Neural-network predictions for real and hypothetical materials (not first-principles results):

[ML-r2SCAN shifted to the HSE06 gap] tetragonal MoO3 (#129): refractive index at 589 nm (across c) = 2.9
[ML-r2SCAN shifted to the HSE06 gap] trigonal LiSbSeO6 (#163): refractive index at 589 nm (across c) = 2.0
[ML-r2SCAN+rVV10 shifted to the HSE06 gap] rhombohedral MgCd4Se5 (#166): refractive index at 589 nm (across c) = 3.2
[ML-r2SCAN+rVV10 shifted to the HSE06 gap] tetragonal LaRb3I6 (#84): refractive index at 589 nm (across c) = 1.9